Machine-learning estimates, not calculations

Task: estimate the ML-estimated r2SCAN+rVV10 result for P21212 Pd7Se4(010) on top of Pbam Y4C5(110).
Answer: work of separation per unit area 2.53 J m-2

Q: What does ML-estimated r2SCAN+rVV10 give for Fm-3m PrN(100) on P4mm BaTiO3(100)?
A: The work of separation per unit area is 1.5 J m-2.

Q: What does ML-estimated r2SCAN+rVV10 give for I4/mcm Co2B(110) on top of P63/mmc MoTe2(0001) (remark: this method failed a lab check: work of separation)?
A: The work of separation per unit area is 1.65 J m-2.

Task: estimate the ML-estimated r2SCAN+rVV10 result for P4/mbm V3B2(201) on top of F-43m GaAs(110) (remark: this method failed a lab check: work of separation).
Answer: work of separation per unit area 2.33 J m-2